Formula	Theory	Remark	Young's modulus E [GPa]
melt-quenched amorphous Sn$_{0.66}$Hf$_{0.2}$Ge$_{0.14}$O$_2$	ML-r2SCAN+rVV10	a learned potential made the glass	124
amorphous Nb71Te13Fe12Zn4 oxide	ML-r2SCAN+rVV10	a learned potential made the glass	67